Estimates, from a fitted model

ML-estimated Debye temperature θ_D [K]:
CuMg, 340
Li3LaMg2 [P6/mmm], 280
SrFeGe, 260
LaFePO0.93F0.07, 360
SrNdZnO4, 400
Ce2CuGa6, 290
Sr2CuTe0.89W0.11O6, 390
Dy5Pt4Cu2 [Pbam], 210